Machine-learning estimates, not calculations

| formula | symmetry | case | theory | result |
|---|---|---|---|---|
| quartz-type GeO2 | - | nearest-neighbour configuration of one S atom in place of a host O atom and the K interstitial | surrogate HSE06 | binding energy (positive if they attract) (S_O(+2) + K_i(+1) → S_O–K_i(+3)) -0.96 eV |
| A-type La2O3 | - | 1NN complex of Mo at a site normally held by La with S on the O sublattice | ML-HSE06 | reaction energy gain for Mo_La(+1) + S_O(0) → Mo_La–S_O(+1) 1.02 eV |
| zircon (ZrSiO4) | - | Al_Si-Mn_Zr complex | ML-predicted HSE06 | binding energy in the neutral charge state 1.06 eV |
| α-quartz SiO2 | P3221 | B on Si's site next to interstitial vanadium (V, which isn't a vacancy) | ML-estimated hybrid DFT (HSE06) | binding energy (positive if they attract) (B_Si(-1) + vanadium_i(+1) → B_Si–vanadium_i(0)) 1.87 eV |
| zinc-blende CdTe | F-43m | substitutional Ag on the Cd sublattice next to an extra, interstitial F atom | surrogate HSE06 | charge-neutral pair binding energy 0.41 eV |
| silicon | - | interstitial Cr directly beside Hf occupying one Si site | estimated HSE06 | complex binding energy with E_F at mid-gap 0.31 eV |
| 2H-MoS2 | P63/mmc | complex of Re at a Mo site and an extra, interstitial Be atom | ML-estimated HSE06 | fixed-charge binding energy for Re_Mo(0) + Be_i(0) → Re_Mo–Be_i(0) 0.24 eV |
| zinc-blende GaAs | - | Ga atom occupying an As site paired with an extra, interstitial F atom | estimated HSE06 | binding energy when E_F lies at the conduction band's bottom -0.44 eV |
| baddeleyite-type HfO2 | - | La on Hf's site next to interstitial F | surrogate HSE06 | defect-pair binding energy for La_Hf(0) + F_i(+1) → La_Hf–F_i(+1) 1.68 eV |
| bixbyite In2O3 | Ia-3 | Hf_In-Y_In pair | surrogate HSE06 | pair binding energy at total charge +1 0.07 eV |
| β-Ga2O3 | - | complex of S in place of one O atom and an extra, interstitial O atom | ML-HSE06 | binding energy when E_F lies at mid-gap 1.07 eV |
| α-GaN | - | nearest-neighbor pair of a zinc atom occupying a gallium site and cadmium at a gallium site | surrogate HSE06 | binding energy (positive if they attract) (Cd_Ga(0) + Zn_Ga(0) → Cd_Ga–Zn_Ga(0)) 0.36 eV |
| germanium | - | Be_Ge-Sb_Ge pair | surrogate HSE06 | binding energy for all-neutral constituents 1.51 eV |
| wurtzite AlN | - | Sn occupying one Al site adjacent to Hf occupying one Al site | ML-HSE06 | neutral-state association energy 1.74 eV |
| zinc blende carborundum | - | complex formed by vanadium replacing C and Sb replacing C | ML-predicted DFT-HSE06 | binding energy (> 0 is attractive) for Sb_C (q = +1) + vanadium_C (q = 0) ⇌ (Sb_C-vanadium_C) (q = +1) 0.17 eV |
| α-Al2O3 | R-3c | nearest-neighbour pair of Ge at a site normally held by Al and the K interstitial | estimated HSE06 | binding energy (positive if they attract) (between neutral defects) 3.67 eV |
| C | Fd-3m | S_C substitution next to an O atom at an interstitial site | ML-HSE06 | binding energy (positive if they attract) (S_C(+2) + O_i(0) → S_C–O_i(+2)) 0.27 eV |
| BN | F-43m | Fe_B substitutional defect with Mg on the B sublattice as its nearest neighbour | surrogate HSE06 | stabilization energy of the pair in Fe_B(+2) + Mg_B(0) → Fe_B–Mg_B(+2) 1.37 eV |
| zinc-blende GaP | - | Mo-on-Ga substitution as a nearest neighbour of Mo substituting for Ga | ML-estimated HSE06 | energy released by the reaction Mo_Ga(0) + Mo_Ga(0) → Mo_Ga–Mo_Ga(0) 0.54 eV |
| sphalerite ZnTe | - | complex of I at a Te site and an extra, interstitial Mn atom | surrogate HSE06 | binding energy (positive if they attract) (I_Te(+1) + Mn_i(+1) → I_Te–Mn_i(+2)) -0.14 eV |
| 2H-WSe2 | - | Mg on W's site next to N on Se's site | ML-predicted HSE06 | binding energy of the neutral pair 0.54 eV |
| CaF2 | Fm-3m | interstitial Mn and one P atom in place of a host F atom on neighbouring sites | ML-HSE06 | complex binding energy, P_F(+6) + Mn_i(+2) → P_F–Mn_i(+8) -2.4 eV |
| wurtzite ZnO | - | Sb_Zn substitution paired with Si substituting for O | ML-HSE06 | binding energy (attraction positive) for Sb_Zn(+3) + Si_O(0) → Sb_Zn–Si_O(+3) 0.92 eV |
| beta-Si3N4 | - | carbon replacing a silicon atom paired with an extra, interstitial iron atom | ML-predicted HSE06 | pair binding energy (C_Si(0) + Fe_i(+1) → C_Si–Fe_i(+1)) 1.28 eV |